# Properties predicted by machine learning for known or invented materials (not simulated directly)

[ML-DFT (r2SCAN)] U20Si16C3 (P6/mmm, No. 191): estimated E_g = 0.00 eV
[ML-HSE06 with spin–orbit coupling] ZnSe/Zn0.875Cd0.125S0.1875Se0.8125 interface, pseudomorphic on GaAs(001) (remark: this method failed a lab check): valence band offset E_v(ZnSe) − E_v(Zn0.875Cd0.125S0.1875Se0.8125) = 0.07 eV